| Compound | Space group | System | Functional | Remark | Result |
|---|---|---|---|---|---|
| Ag2Ga2TeS3 | C2 | Si on Ga's site, in the growth that favours it most | ML-r2SCAN with HSE06 band edges | further charges may be stable | E_form (EF at midgap) 0.48 eV |
| monoclinic Sr2IrNbO6 | P21/c | Pt_Sr center | an ML model of the study of a defect (r2SCAN, against HSE06's band edges, with one trapped carrier's self-interaction removed) | further charges may be stable | ΔHf of the defect at EF = E_VBM + Eg/2 in its most favorable growth limit 2.71 eV |
| orthorhombic HgBeSe2 | Pna21 | Se_i center, in the growth that favours it most | ML-r2SCAN with HSE06 band edges | further charges may be stable | E_form (EF at midgap) 2.02 eV |
| CsZn2InTe4 | I-42m | Pd on In's site, in the growth that favours it most | ML-r2SCAN+rVV10 with HSE06 band edges | further charges may be stable | E_form (EF at midgap) 1.26 eV |
| y-Y2Si2O7 | - | Zr_Y center, in the growth that favours it most | ML-r2SCAN with HSE06 band edges | further charges may be stable | E_form (EF at midgap) -0.28 eV |
| orthorhombic Sr2SiO4 | Pna21 | Sr_i center, in the growth that favours it most | ML-r2SCAN with HSE06 band edges | further charges may be stable | E_form (EF at midgap) 2.24 eV |
| orthorhombic LiGaSeS | I212121 | Mn_Ga center | an ML model of the study of a defect (r2SCAN, against HSE06's band edges) | further charges may be stable | ΔHf of the defect at EF = E_VBM + Eg/2 in its most favorable growth limit 0.28 eV |
| cubic SiB4CO6 | F-43m | Cl_O center, in the growth that favours it most | ML-r2SCAN with HSE06 band edges | further charges may be stable | E_form (EF at midgap) 4.53 eV |
| monoclinic ordered TlInSe0.5S1.5 | C2 | Gd_Tl center, in the growth that favours it most | ML-r2SCAN with HSE06 band edges | further charges may be stable | E_form (EF at midgap) 1.04 eV |
| orthorhombic CaIn2S4 | Cccm | Be_In center, in the growth that favours it most | ML-r2SCAN with HSE06 band edges | further charges may be stable | E_form (EF at midgap) 0.57 eV |
| monoclinic TeSeO4 | Cc | F_O center, in the growth that favours it most | ML-r2SCAN with HSE06 band edges | further charges may be stable | E_form (EF at midgap) 0.76 eV |
| rhombohedral MgCN2 | R-3m | Fe_Mg center, in the growth that favours it most | ML-r2SCAN with HSE06 band edges | further charges may be stable | E_form (EF at midgap) 2.10 eV |